Source of all values: a machine-learned model estimating the named method's output, not calculations or measurements. Some random noise has been added.

The entry for the Cd_Ge–Cl_Ge center in α-Ge records the ML-predicted HSE06 association energy (neutral pair from neutral constituents, positive means attraction) as about 1.9 eV.
This section concerns the Ru_Ge–Y_Ge complex in zinc blende SiGe (atomically ordered alloy), whose association energy (neutral pair from neutral constituents, positive means attraction) in ML-predicted HSE06 is 1.17 eV.
According to ML-predicted HSE06, the binding energy (positive if they attract) (between neutral defects) for a Mg$_{\mathrm{Si}}$-Mn$_{\mathrm{Ge}}$ pair in zincblende GeSi (an ordered alloy) equals about 0.6 eV.
Going by ML-predicted HSE06, the association energy (positive means attraction) for neutral pair from neutral constituents for a defect pair of iron on a lattice site and hafnium on a lattice site (Fe_Si–Hf_Si) in diamond cubic elemental silicon should be 1.5 eV.
In the case of the Ca–Cd complex (Ca_Si–Cd_Si) in diamond cubic Si, the pair binding energy (neutral pair from neutral constituents, positive means attraction) from ML-predicted HSE06 is about 1.57 eV.
ML-predicted HSE06 | a lattice vacancy complexed with the vanadium interstitial in diamond-cubic germanium (Fd-3m) | E_bind for neutral pair from neutral constituents (positive means attraction) | about 3.0 eV
Within ML-predicted HSE06, the interstitial binding energy (relative to the existing neutral cluster and a distant neutral interstitial, positive if bound) for a vacancy whose nearest neighbours include two Te in diamond-cubic Ge (Fd-3m) after capturing Mn at an interstitial site comes to 3.02 eV.
The ML-predicted HSE06 number for the capture energy (drop in energy on adding one neutral interstitial to the neutral cluster) of one Fe atom in an interstitial position bound to the AlV cluster in α-germanium is about 2.7 eV.
In this work, the binding energy (positive if they attract) (between neutral defects) for Hf on Ge's site next to Mg on Si's site in zinc-blende SiGe (F-43m, an ordered alloy) at the ML-predicted HSE06 level is 1.41 eV.
We report the ML-predicted HSE06 Eb (isolated defects minus complex) for neutral defects for the Co–Ti complex (Co_i–Ti_i) in Ge (germanium) as 1.5 eV.
Method: ML-predicted HSE06; property: association energy (neutral defects, positive means attraction); structure: boron substituting for silicon adjacent to carbon substituting for silicon (B_Si–C_Si) in zinc-blende Si₀.₅Ge₀.₅ (an ordered alloy); value: about -0.4 eV.
Note that the ML-predicted HSE06 pair binding energy (positive if bound) for neutral defects for Mo on Ge's site next to interstitial C in diamond-cubic Ge (Fd-3m) is 2.75 eV.
The ML-predicted HSE06 result for the Eb for neutral defects (isolated defects minus complex) of a nickel substitutional on silicon paired with an interstitial tungsten atom in zinc-blende SiGe (alloy in an ordered configuration) is 2.2 eV.
Our ML-predicted HSE06 estimate of the pair binding energy (neutral defects, > 0 is attractive) for B on Ge's site next to interstitial Ru in zinc-blende SiGe (F-43m, an ordered alloy) is about 0.9 eV.
Within ML-predicted HSE06, the E$_{bind}$ for neutral defects (energy released on pairing) for the Co$_\text{Si}$–Ga$_\text{Ge}$ pair in zinc-blende SiGe (ordered alloy phase) comes to 0.0 eV.
Question: For antimony incorporated on the silicon sublattice neighboring the gold interstitial in zinc-blende Si$_{0.5}$Ge$_{0.5}$ (an ordered alloy), what is the binding energy E$_b$ (energy released on pairing) for neutral defects in ML-predicted HSE06? Answer: about 0.3 eV.
This section concerns interstitial Pt attached to a vacancy whose nearest neighbours include four As in silicon-I, whose neutral-interstitial binding energy in ML-predicted HSE06 is about 2.07 eV.
